Calculated results with some random noise added

We ran approximate HSE06 on Al replacing a Hf atom next to a Sc atom occupying a Hf site in monoclinic HfO2 (P21/c) (remark: the host may rearrange around Al_Hf–Sc_Hf(0)) and found that its energy released by the reaction Al_Hf(0) + Sc_Hf(0) → Al_Hf–Sc_Hf(0) is 1.53 eV. We ran approximate HSE06 on a hafnium atom occupying a silicon site next to an extra, interstitial oxygen atom in α-quartz SiO2 (P3221) and found that its binding energy (positive if they attract) (Hf_Si(0) + O_i(0) → Hf_Si–O_i(0)) is 0.17 eV.